ML estimates for known or invented materials

With an ML model of a learned potential, we obtain for non-crystalline Ga–Te–Se (17 at.% Ga, 13 at.% Te and 70 at.% Se) a mass density of 4.58 g/cm^3. With ML-r2SCAN with HSE06 band edges, we obtain for a fluorine substitutional on oxygen (F_O) in BaSi6ON8 (Imm2) (remark: further charges may be stable) a (+1/0) level relative to the valence band maximum of 3.57 eV. With ML-r2SCAN+rVV10, we obtain for BaGaGeH (P3m1) a predicted electronic band gap of 0.69 eV. With an ML model of a learned potential, we obtain for non-crystalline Si0.74Y0.18Ta0.08Ox a mass density of 3.12 g/cm^3. With ML-r2SCAN, we obtain for Pd7InAs2 (I4/mmm) a ħω_p of 4.44 eV. Calculations on Al0.75Ga0.25As/Cd0.125Mg0.875S0.875Te0.125 on GaAs(001) with ML-HSE06 + SOC (remark: this method failed a lab check) yield a valence-band edge of Al0.75Ga0.25As above that of Cd0.125Mg0.875S0.875Te0.125 of 1.25 eV. With ML-GW (G0W0@r2SCAN), we obtain for Y3CuSiS7 (P6_3) a predicted electronic band gap of 2.91 eV. Calculations on AlC3N5 (Pmmn) with ML-r2SCAN+rVV10 yield a predicted electronic band gap of 2.10 eV.